Predictions of a model fitted to DFT for materials that may not exist (not calculations).

We ran ML-r2SCAN+rVV10 on the R3̄ Ba₂BiSbO₆ (011̄2)/Cmcm Ta₃N₅ (110) interface (remark: this method failed a lab check) and found that its W_sep is 1.43 J/m2.
We ran ML-r2SCAN+rVV10 on the Pm3̄m HoTl (100)/Pnnm CaCl₂ (010) interface (remark: this method failed a lab check) and found that its W_sep is 0.83 J/m2.